Surrogate-model predictions (not first-principles results).

Task: estimate the ML-r²SCAN, quasi-harmonic to first order result for Ba2ThPoO6 in R-3.
Answer: r²SCAN orientation-averaged coefficient of linear thermal expansion at 300 K 8.1 ×10⁻⁶ K⁻¹

Q: What does ML-r²SCAN+rVV10 give for La13H10Cl2O3 in P-1?
A: The predicted band gap is 0.00 eV.

Q: What does ML-r²SCAN+rVV10 with HSE06 band edges give for the Pt3Sn(111)–monolayer tin monosulfide interface (remark: this method failed a lab check)?
A: The n-type Schottky barrier is 1.07 eV.

Task: estimate the ML-r²SCAN+rVV10 result for Y4SiSeN in Cmcm.
Answer: ΔEf -1.33 eV atom⁻¹

Task: estimate the ML-r2SCAN meta-GGA result for Sr and Nb on each other's sites in Sr2Nb2O7 in P21 (charge: 0).
Answer: close anti-site pair energy 3.39 eV

Task: estimate the ML-r²SCAN with HSE06 band edges result for a N vacancy defect in Na3Co(CN)3 in P6_3/m (remark: further charges may be stable).
Answer: E(+1/0) - E_VBM 0.74 eV

Task: estimate the ML-r2SCAN meta-GGA result for Y3ZnGa8Fe3Sn3 in P-3m1.
Answer: predicted band gap 0.00 eV

Task: estimate the ML-r²SCAN+rVV10 result for amorphous Al24Te46Sb30 (remark: a learned potential made the glass).
Answer: Young's modulus 27.9 GPa

Task: estimate the ML-r2SCAN meta-GGA result for Ca2Pd3As in R-3m.
Answer: ωp 4.60 eV

Task: estimate the ML-r²SCAN+rVV10 with HSE06 band edges result for F-43m CdTe(110) on Pcca BiGaO3(100).
Answer: valence-band edge of CdTe above that of BiGaO3 1.61 eV

Q: What does ML-r²SCAN+rVV10 give for Sc6Si2GeSe3 in Pm?
A: The modulus of rigidity (G) is 56 GPa.

Q: What does ML-r2SCAN meta-GGA give for rhodium deposited on cadmium selenide (10-10)?
A: The specific interfacial energy is 1.15 J/m^2.

Task: estimate the ML-r²SCAN+rVV10 with HSE06 band edges result for monolayer MoTe2 on In(101) (remark: this method failed a lab check).
Answer: n-type Schottky barrier 0.36 eV

Task: estimate the ML-HSE06 hybrid DFT result for calcium metaphosphate in Cc.
Answer: predicted band gap 7.63 eV

Q: What does ML-r²SCAN+rVV10 give for C4H2N3O4Rb in P21/c?
A: The effective mass (holes) is 15.2 m_0.

Q: What does ML-r²SCAN+rVV10 give for V(110) on SrO-ended SrTiO3(001) (cubic perovskite structure) (remark: this method failed a lab check)?
A: The work of separation is 1.47 J/m^2.